{"compound": "Be₂I₅Cl", "space_group": "C2, No. 5", "method": "ML-r2SCANh", "remark": "without LO-TO splitting", "highest zone-center phonon frequency [cm-1]": 651}
{"compound": "F-43m GaAs(110) on I41/amd WB(001)", "method": "ML-r2SCAN+rVV10", "remark": "this method failed a lab check", "work of separation [J/m²]": 1.61}
{"compound": "CrAlO₄F", "space_group": "C2/m, No. 12", "system": "(111̄) surface plane, from the bulk band edges", "method": "ML-HSE06 hybrid DFT", "ionization energy [eV]": 10.15}
{"compound": "amorphous La41Si37Sn22 oxynitride with 44% N", "method": "ML-r2SCAN meta-GGA", "remark": "a learned potential made the glass", "static dielectric constant": 19.2}
{"compound": "MnAg₄Se₄", "space_group": "C2, No. 5", "method": "ML-r2SCAN meta-GGA", "formation energy [eV/atom]": -0.24}
{"compound": "RhCuO₃", "space_group": "Ia3̄, No. 206", "system": "(111) surface plane", "method": "ML-r2SCAN meta-GGA", "work function [eV]": 5.84}
{"compound": "Pb₂TiO₉As₂", "space_group": "P2₁/c, No. 14", "system": "(010) surface plane, from the bulk band edges", "method": "ML-HSE06 hybrid DFT", "ionization energy [eV]": 7.49}
{"compound": "Mo₂ZrB₆", "space_group": "P6/mmm, No. 191", "method": "ML-r2SCAN meta-GGA", "phonon-limited resistivity at 300 K [μΩ cm]": 16.1}